Values estimated by a neural network (not first-principles results).

BeSSr4·4H2O (I-4c2, No. 120)
functional: ML-r2SCAN+rVV10
hole effective mass: 2.50 m₀

NiAl(110)/anatase-structured TiO2(101)
functional: ML-r2SCAN+rVV10
remark: this method failed a lab check
work of separation (WoS): 0.85 J/m2

Ag2Co2Nb (Pnma, No. 62)
functional: ML-r2SCAN+rVV10
ΔHf: 0.09 eV per atom

LiNi3O4 (P-1, No. 2)
functional: ML-r²SCAN
estimated energy band gap: 0.04 eV

CMoNi (P-62m, No. 189)
functional: ML-r²SCAN
G-modulus: 142 GPa

HfNi2Ga on Si(001), with segregated Be
functional: ML-r2SCAN with HSE06 band edges
remark: this method failed a lab check
n-type SBH: 0.42 eV

Fm-3m Ag(100) on R-3c Fe2O3(01-12)
functional: ML-r2SCAN+rVV10
remark: this method failed a lab check
work of interfacial separation: 1.17 J/m2

Nb5Se4I9F7 (P-3m1), (0001) surface
functional: ML-r2SCAN+rVV10
surface energy: 0.11 J/m2